Surrogate-model predictions

Al2O3 (C2/m), Sn migration by the interstitial mechanism, θ-phase, charge +2 by estimated r2SCAN => migration barrier 1.2 eV